Estimates for ideal, clean interfaces

ThN (100) [Fm-3m]/NbC (100) [Fm-3m]; ML-estimated r2SCAN+rVV10; interfacial work of separation 2.19 J m-2
Rh (111) [Fm-3m]/LaRu2 (111) [Fd-3m]; ML-estimated r2SCAN+rVV10; interfacial work of separation 3.68 J m-2
ZrPtGe (001) [Pnma]/Ni3N (0001) [P6_322]; ML-estimated r2SCAN+rVV10; interfacial work of separation 3.97 J m-2
ZrS (001) [P4/nmm]/BaSe (100) [Fm-3m]; ML-estimated r2SCAN+rVV10 (remark: this method failed a lab check: work of separation); interfacial work of separation 0.41 J m-2
P63/mmc Ti3Al(0001) on Pnna BiTaO4(010); ML-estimated r2SCAN+rVV10 (remark: this method failed a lab check: work of separation); interfacial work of separation 2.05 J m-2
SrGa4 (112) [I4/mmm]/KNdS2 (10-14) [R-3m]; ML-estimated r2SCAN+rVV10 (remark: this method failed a lab check: work of separation); interfacial work of separation 0.76 J m-2
Ce(111) on AlN(10−10) (wurtzite structure); ML-estimated r2SCAN+rVV10 (remark: this method failed its lab check); interfacial work of separation 2.37 J m-2
Pm-3m LaPd3(100) on Pnma Ru2Si(001); ML-estimated r2SCAN+rVV10; interfacial work of separation 3.37 J m-2
AuSn4 (010) [Ccce]/IrO2 (100) [P4_2/mnm]; ML-estimated r2SCAN+rVV10; interfacial work of separation 1.99 J m-2
Fe2O3 (01-12) [R-3c]/AlN (11-20) [P6_3mc]; ML-estimated r2SCAN+rVV10; interfacial work of separation 3.46 J m-2
PdGe (011) [Pnma]/Sr3As4 (010) [Fdd2]; ML-estimated r2SCAN+rVV10 (remark: this method failed a lab check: work of separation); interfacial work of separation 1.06 J m-2
rutile-type MgF2 (100) with a Bi (0001) overlayer; ML-estimated r2SCAN+rVV10 (remark: this method failed a lab check: a work of adhesion's change between two substrates); interfacial work of separation 0.2 J m-2
PaN (100) [Fm-3m]/Ag2O3 (010) [Fdd2]; ML-estimated r2SCAN+rVV10 (remark: this method failed a lab check: work of separation); interfacial work of separation 10.82 J m-2
V3Sb (111) [Pm-3n]/Ni5Ge3 (100) [C2]; ML-estimated r2SCAN+rVV10; interfacial work of separation 4.33 J m-2
Ti5Se4 (100) [I4/m]/Rb2Se (110) [Fm-3m]; ML-estimated r2SCAN+rVV10 (remark: this method failed a lab check: work of separation); interfacial work of separation 0.56 J m-2
TmIn3 (100) [Pm-3m]/ZrSe2 (0001) [P-3m1]; ML-estimated r2SCAN+rVV10 (remark: this method failed a lab check: work of separation); interfacial work of separation 1.13 J m-2
ZrW2 (110) [Fd-3m]/NbB (111) [Cmcm]; ML-estimated r2SCAN+rVV10; interfacial work of separation 5.97 J m-2
Sr (0001) [P6_3/mmc]/PtSi (101) [Pnma]; ML-estimated r2SCAN+rVV10; interfacial work of separation 2.58 J m-2
P4/nmm BaZrN2(001) on F-43m GaP(110); ML-estimated r2SCAN+rVV10; interfacial work of separation 0.61 J m-2
ScNi2 (110) [Fd-3m]/Au (111) [Fm-3m]; ML-estimated r2SCAN+rVV10; interfacial work of separation 3.4 J m-2
Ta2N (11-2-1) [P-31m]/Lu (0001) [P6_3/mmc]; ML-estimated r2SCAN+rVV10; interfacial work of separation 3.52 J m-2
Cmcm BaPdS2(110) on P42/mnm GeO2(110); ML-estimated r2SCAN+rVV10; interfacial work of separation 0.88 J m-2
HoN (100) [Fm-3m]/Na2HgO2 (110) [I4/mmm]; ML-estimated r2SCAN+rVV10; interfacial work of separation 0.84 J m-2
Mo-ended A15-type Mo3Si (110) with a Bi (0001) overlayer; ML-estimated r2SCAN+rVV10 (remark: this method has passed no lab check, and failed one on pairs that react); interfacial work of separation 2.64 J m-2